| Compound | Space group | System | Theory | Remark | Result |
|---|---|---|---|---|---|
| F-43m CdTe(110) on I-42m Cu2CdSnS4(001) | - | - | ML-r2SCAN+rVV10 with HSE06 band edges | - | valence band lineup (CdTe measured from Cu2CdSnS4) -0.25 eV |
| monoclinic Na2MgN4O12 | P2_1/c | diffusion of interstitial sodium, ion charge: 1, path: the easiest | ML-r2SCAN on a learned potential's paths | - | migration barrier Em 0.46 eV |
| triclinic lanthanum stannate | P-1 | - | ML-HSE06 | - | estimated Eg 3.79 eV |
| Co2Zn4C | I-43m | (110) surface | ML-r²SCAN | - | work function φ 4.41 eV |
| tetragonal Al7ZnSi16Ni8Sb4P28 (0 0 1) surface | I-42m | - | ML-r²SCAN | - | surface energy γ 1.01 J m-2 |
| Sr30MnVO32 | P4/mmm | - | ML-r2SCAN+U | - | average electron effective mass 1.20 m_0 |
| tetragonal Zr3Si | P4_2/n | v(Zr)×, Zr-rich | ML-r²SCAN | - | E_form 3.10 eV |
| monoclinic CuBiSrTe3 | P2_1/m | - | ML-HSE06 | - | estimated Eg 1.25 eV |
| IrPS | P213 | interstitial H, in the growth that favours it most | ML-r2SCAN with HSE06 band edges | further charges may be stable | defect formation energy at mid-gap 2.00 eV |
| monoclinic bismuth orthoborate | P2/c | - | ML-r²SCAN | - | mh* 1.29 m_0 |
| rhombohedral Au2Mg2SrGe2 | R-3m | - | ML-r²SCAN | - | ΔEf -0.58 eV/atom |
| Tl2Sr(CO3)2 | R-3m | - | ML-r²SCAN | - | mean linear CTE at 300 K 18.9 ppm/°C |
| P63/mmc Tm(0001) on Fdd2 PtF4(010) | - | - | ML-r2SCAN+rVV10 | this method failed a lab check | work of separation W_sep 6.96 J m-2 |
| Hf2RhIrAs2 | Pm | C on As's site, in the growth that favours it most | ML-r2SCAN with HSE06 band edges | further charges may be stable | defect formation energy at mid-gap 5.14 eV |
| cubic OsReV2 (2 1 0) surface | Fm-3m | - | ML-r²SCAN | - | work function φ 4.33 eV |
| monolayer MoSe2 on PtTe2 | - | - | ML-r2SCAN+rVV10 with HSE06 band edges | this method failed a lab check | n-type Schottky barrier height 0.62 eV |